Machine-learning estimates, not calculations

{"formula": "baddeleyite-type hafnium oxide", "case": "pair made of N at an interstitial site and substitutional N on the O site", "xc": "ML-predicted HSE06", "remark": "shallow levels aren't counted", "trap depth Ec − Et (4+/2+) [eV]": 4.67}
{"formula": "monoclinic ZrO2", "sg": "P21/c", "case": "As on O's site next to Te on O's site", "xc": "estimated HSE06", "remark": "shallow levels aren't counted", "trap depth Ec − Et (-/2-) [eV]": 0.04}
{"formula": "zincblende gallium arsenide", "sg": "F-43m", "case": "pair made of substitutional Sn on the Ga site and substitutional Se on the As site", "xc": "estimated HSE06", "remark": "shallow levels aren't counted", "trap depth Ec − Et (2+/0) [eV]": 0.32}
{"formula": "β-Si3N4", "sg": "P63/m", "case": "interstitial K next to interstitial Mn", "xc": "ML-HSE06", "remark": "shallow levels aren't counted", "trap depth Ec − Et (+/0) [eV]": 1.74}